Estimates, from a fitted model

Columns: ML-estimated band gap E_g [electronvolts]; ML-estimated shear modulus [GPa]
Nd0.57La1.43Zr2O7 [Fd-3m] | 4.91, 83
Ti0.8Bi0.2O2 | 2.93, 74
YAgGeO$_4$ | 3.44, 34.1
Cs4Sn(CdI4)3 | 2.27, 7.1
Cs$_2$Sn$_2$Zn$_3$S$_8$ | 3.00, 14.3
SrIr2P2 | 0.49, 45.0
ZnSrGeSe4 | 2.45, 19.3
As$_{0.83}$P$_{0.17}$ | 0.29, 24.4
KHfAgS$_3$ | 2.02, 21.9
CdTe$_{0.5}$O$_{0.5}$ | 1.06, 15.5
Sr$_2$Ho$_{0.04}$Y$_{0.96}$Ag$_5$S$_6$ | 1.98, 24.8
Hg$_{0.99}$Ni$_{0.01}$S | 1.75, 13.4
YNi0.2Co0.8O3 | 1.33, 83
Be$_{0.85}$Hg$_{0.15}$Se | 2.73, 39.0
Gd$_2$Sn$_2$S$_2$O$_5$ | 2.80, 60
Zn$_{0.2}$Mn$_{0.8}$Ga$_2$Se$_4$ | 2.51, 21.6
Rb$_3$MoBrO$_4$ | 4.38, 10.7
Rb$_9$Bi$_{13}$Se$_{24}$ | 0.81, 17.5
Cs$_2$In$_2$NiSe$_5$ | 1.46, 9.7
Tl$_2$SrO$_2$ | 2.40, 17.2
Ba$_2$ZnH$_6$PdO$_8$ | 2.48, 24.4
Hg4CdAlInTe8 | 0.87, 14.0
NbBiS$_4$ | 1.10, 21.2
LiDy$_2$Fe$_3$Br$_2$O$_7$ | 1.88, 38.1
GaP$_{0.95}$As$_{0.05}$ | 2.19, 54
Lu$_{0.4}$Tb$_{0.6}$VO$_4$ | 3.56, 52
AsScCuS$_3$ | 1.50, 27.7
Na2AgSiSe4 | 2.33, 10.3
Ir$_2$GePbSe$_6$ | 0.93, 27.0
SmBiSb$_2$O$_8$ | 3.21, 67
MgHgGe2As3.2P0.8 | 1.05, 29.8
In$_{0.16}$Ga$_{0.84}$N | 2.75, 100